# Machine-learning estimates for real and hypothetical materials (not first-principles results)

With ML-r2SCAN+U, we obtain for HgMnScO6 [P312] an electron mass (in the ab plane) of 1.3 m_e.